Estimated by a model fitted to DFT

{"compound": "alpha-quartz SiO2", "system": "Si vacancy paired with interstitial Na", "method": "estimated HSE06", "remark": "shallow levels aren't counted", "-2/-3 level relative to the VBM [eV]": 4.96}
{"compound": "alpha-Al2O3", "space_group": "R-3c", "system": "C on O's site next to interstitial Na", "method": "ML-HSE06", "remark": "shallow levels aren't counted", "+3/+1 charge-state transition energy above the VBM [eV]": 2.48}
{"compound": "monoclinic HfO2", "space_group": "P21/c", "system": "single Lu atom replacing Hf adjacent to Hf at an interstitial site", "method": "ML-HSE06", "remark": "shallow levels aren't counted", "+3/+2 charge-state transition energy above the VBM [eV]": 3.68}
{"compound": "h-BN", "space_group": "P63/mmc", "system": "Sc_B-V_B pair", "method": "surrogate HSE06", "remark": "shallow levels aren't counted", "ε(+1/0) referenced to the valence band edge [eV]": 1.06}
{"compound": "wurtzite GaN", "space_group": "P63mc", "system": "nearest-neighbour configuration of substitutional Fe on the Ga site and Y occupying one Ga site", "method": "surrogate HSE06", "remark": "shallow levels aren't counted", "0/-1 charge-state transition energy above the VBM [eV]": 2.7}
{"compound": "HfZrO4", "space_group": "Pc", "system": "titanium in place of one hafnium atom beside tantalum replacing a hafnium atom, an ordered alloy", "method": "ML-predicted HSE06", "remark": "shallow levels aren't counted", "transition level for +2/+1 relative to the VBM [eV]": 0.41}
{"compound": "rhombohedral LaAlO3", "space_group": "R-3c", "system": "complex of one Si atom in place of a host O atom and a single Re atom replacing La at nearest-neighbour separation", "method": "ML-HSE06", "remark": "shallow levels aren't counted", "ε(+3/+2) referenced to the valence band edge [eV]": 2.37}
{"compound": "β-Ga2O3", "system": "one Zn atom in place of a host Ga atom paired with Ge at a site normally held by Ga at nearest-neighbour distance", "method": "ML-HSE06", "remark": "shallow levels aren't counted", "+1/0 charge-state transition energy above the VBM [eV]": 0.61}